Learned estimates of DFT results (not first-principles results).

[ML-r²SCAN+rVV10] Si5H7SeO4 [P1, No. 1]: mean electron mass = 1.52 electron masses
[ML-r²SCAN+rVV10 with HSE06 band edges] Al(001) on SnO(001) (litharge structure): electron barrier = -0.22 eV
[ML-r2SCAN] Ra2Ca(BO3)2 [C2/m]: hole mass = 2.51 m_e
[ML-r²SCAN+rVV10] 1L-PtS2/1T-TaS2 interface: unrelaxed work of separation = 0.28 J/m²
[ML-r2SCAN] Rh2Si/AlGaAs2(110) stack: interface energy = 0.85 J/m²
[ML-HSE06] Mg4NiO5 [I4/mmm, No. 139]: estimated band gap = 5.14 eV
[ML-r²SCAN+rVV10] Au(111) on CaO(110) (rock salt structure) (remark: this method failed a lab check): work of separation = 1.28 J/m²
[ML-r²SCAN+D3] amorphous As30Se70 (remark: a learned potential made the glass): formation energy = 0.01 eV/atom
[ML-r²SCAN+rVV10 with HSE06 band edges] Fm-3m ScN(100) on Pnma CaH2(001): valence offset (film less substrate) = 1.51 eV
[ML-HSE06] C2H9SiNO [Pnma]: estimated band gap = 6.92 eV
[ML-r2SCAN] interface between crystalline PbC and a-SiO2 (remark: a learned potential made the glass): unrelaxed work of separation = 0.37 J/m²
[ML-HSE06] Zn3(TaO4)2(001) surface [P21/c, No. 14], from the bulk band edges: ionization potential = 8.07 eV